A fitted model's guesses for possibly hypothetical materials:

| Compound | Space group | Theory | Plasma frequency [eV] |
|---|---|---|---|
| monoclinic La₆Sb₃Te₂Se | C2/m, #12 | ML-r2SCAN+rVV10 | 3.35 |
| ScTiBiAs | P63mc | ML-r²SCAN | 2.81 |
| hexagonal MnCo₆As₄ | P6̄m2, #187 | ML-r²SCAN | 2.35 |
| orthorhombic Ca₂IrZn | C222, #21 | ML-r²SCAN | 3.49 |
| YNb2Ru2 | I4/mmm | ML-r²SCAN | 3.78 |
| tetragonal K₂Pd₄GaSn₃ | P4̄m2, #115 | ML-r²SCAN | 4.75 |
| tetragonal KMo₄O₈ | I4/m, #87 | ML-r2SCAN+U | 1.09 |
| Mg2MnCu8Pd | Cm | ML-r²SCAN | 5.13 |